Crystal, Method, Remark, E_c(second layer) - E_c(first layer) [eV]
"In0.125Ga0.875As0.625Sb0.375/ZnTe0.75S0.25 heterojunction, pseudomorphic on In0.875Ga0.125As(001)", ML-HSE06 + spin-orbit coupling, this method failed a lab check, 0.75
"Ga0.375In0.625As/Al0.3125In0.6875P heterojunction, pseudomorphic on InP(001)", ML-HSE06 + spin-orbit coupling, this method failed a lab check, 0.80
"In0.875Ga0.125As0.875Sb0.125/GaSb0.9375As0.0625 heterojunction, pseudomorphic on GaAs(001)", ML-HSE06 + spin-orbit coupling, this method failed a lab check, 0.73
"In0.0625Ga0.9375P0.75Sb0.25/Ga0.8125Al0.1875As heterojunction, pseudomorphic on Ge(110)", ML-HSE06 + spin-orbit coupling, this method failed a lab check, -0.18
"Mg0.25Zn0.75Se/InP heterojunction, pseudomorphic on Ge0.875Sn0.125(110)", ML-HSE06 + spin-orbit coupling, this method failed a lab check, -0.25
"Al0.6875In0.3125As/Al0.3125In0.6875As heterojunction, pseudomorphic on InP(001)", ML-HSE06 + spin-orbit coupling, this method failed a lab check, -0.53
"In0.4375Ga0.5625As0.9375Sb0.0625/In0.5Al0.1875Ga0.3125P heterojunction, pseudomorphic on GaAs(001)", ML-HSE06 + spin-orbit coupling, this method failed a lab check, 0.64
"InP0.875As0.125/Zn0.9375Mg0.0625Te heterojunction, pseudomorphic on InAs(001)", ML-HSE06 + spin-orbit coupling, this method failed a lab check, 1.16
Al0.4375Ga0.5625Sb/In0.5625Al0.4375As0.875Sb0.125 on In0.625Al0.375As(001), ML-HSE06 + spin-orbit coupling, this method failed a lab check, -0.60
"Al0.0625In0.9375As/Hg0.625Zn0.1875Mg0.1875S heterojunction, pseudomorphic on GaAs0.375Sb0.625(001)", ML-HSE06 + spin-orbit coupling, this method failed a lab check, -0.14
"AlP/Ga0.4375In0.5625As heterojunction, pseudomorphic on GaAs(001)", ML-HSE06 + spin-orbit coupling, this method failed a lab check, -0.09
"Ge0.5Si0.5/Mg0.6875Hg0.3125S heterojunction, pseudomorphic on In0.375Al0.625As(001)", ML-HSE06 + spin-orbit coupling, this method failed a lab check, 0.06
"In0.25Ga0.75As0.6875Sb0.3125/Al0.625Ga0.375As0.375Sb0.625 heterojunction, pseudomorphic on InP(001)", ML-HSE06 + spin-orbit coupling, this method failed a lab check, 0.80
"In0.25Al0.625Ga0.125Sb/Al0.6875Ga0.3125As0.6875Sb0.3125 heterojunction, pseudomorphic on InAs0.5625Sb0.4375(110)", ML-HSE06 + spin-orbit coupling, this method failed a lab check, -0.75
"Al0.6875In0.3125P/Zn0.875Mg0.125S0.3125Se0.6875 heterojunction, pseudomorphic on Zn0.875Cd0.125Se(001)", ML-HSE06 + spin-orbit coupling, this method failed a lab check, 0.05
"Sn/Ge0.75Si0.25 heterojunction, pseudomorphic on GaAs0.75P0.25(001)", ML-HSE06 + spin-orbit coupling, this method failed a lab check, 0.12
"Al0.25In0.75P/AlP0.375As0.625 heterojunction, pseudomorphic on Al0.8125Ga0.1875P(001)", ML-HSE06 + spin-orbit coupling, this method failed a lab check, -0.19
"GaAs/Al0.1875Ga0.8125As0.125P0.875 heterojunction, pseudomorphic on GaP(001)", ML-HSE06 + spin-orbit coupling, this method failed a lab check, -0.02
GaAs0.875P0.125/Al0.375Ga0.625As on GaAs(110), ML-HSE06 + spin-orbit coupling, this method failed a lab check, 0.27
"ZnO/In0.0625Al0.0625Ga0.875N heterojunction, pseudomorphic on Cd0.125Zn0.875O(0001)", ML-HSE06 + spin-orbit coupling, this method failed a lab check, 0.20
"Al0.5Ga0.5As0.4375P0.5625/GaAs heterojunction, pseudomorphic on GaAs(001)", ML-HSE06 + spin-orbit coupling, this method failed a lab check, -0.08
"In0.125Al0.5625Ga0.3125Sb/Al0.125Ga0.875As0.1875Sb0.8125 heterojunction, pseudomorphic on InAs(001)", ML-HSE06 + spin-orbit coupling, this method failed a lab check, -0.52
InAs0.9375P0.0625/CdS on AlAs0.0625P0.9375(110), ML-HSE06 + spin-orbit coupling, this method failed a lab check, 0.14
"Mg0.375Hg0.625Te/Mg0.9375Cd0.0625Te heterojunction, pseudomorphic on Zn0.125Cd0.875Te(001)", ML-HSE06 + spin-orbit coupling, this method failed a lab check, 1.36
"MgTe/Mg0.3125Hg0.6875Te heterojunction, pseudomorphic on CdTe(001)", ML-HSE06 + spin-orbit coupling, this method failed a lab check, -1.53
"Ge0.90625Si0.09375/Sn0.09375Si0.90625 heterojunction, pseudomorphic on Si0.71875Ge0.28125(001)", ML-HSE06 + spin-orbit coupling, this method failed a lab check, -0.37
In0.5Al0.0625Ga0.4375As/Hg0.0625Cd0.9375Se on InP(001), ML-HSE06 + spin-orbit coupling, this method failed a lab check, -0.18
"Al0.1875In0.8125P/In0.625Al0.375As0.75Sb0.25 heterojunction, pseudomorphic on InP(001)", ML-HSE06 + spin-orbit coupling, this method failed a lab check, -0.14
ZnSe/In0.125Ga0.875As on Ge(110), ML-HSE06 + spin-orbit coupling, this method failed a lab check, -0.18
"Ga0.875In0.125N/ZnO heterojunction, pseudomorphic on Al0.875Ga0.125N(10−10)", ML-HSE06 + spin-orbit coupling, this method failed a lab check, -0.05
"Sn0.125Ge0.875/ZnS0.5Se0.4375Te0.0625 heterojunction, pseudomorphic on Ge(001)", ML-HSE06 + spin-orbit coupling, this method failed a lab check, 0.19
"Al0.125In0.875P/In0.1875Al0.8125As0.8125Sb0.1875 heterojunction, pseudomorphic on InP(001)", ML-HSE06 + spin-orbit coupling, this method failed a lab check, 0.41